Learned estimates of DFT results for possibly hypothetical materials (not simulated directly):

With ML-r2SCAN, we obtain for Cu2SnS3 (Cmc21) a plasma frequency of 0.43 eV.
Calculations on Tb$_{2}$Mg$_{3}$Cu$_{2}$ (C2/m) with ML-r2SCAN yield a bulk modulus of 57 GPa.
Calculations on PdAg$_{15}$(10$\bar{1}$0) surface (P$\bar{6}$m2) with ML-r2SCAN+rVV10 yield a surface energy of 1.25 J/m2.
With ML-r2SCAN, we obtain for Zr6MoTe12 (C2221) a shear modulus of 22.5 GPa.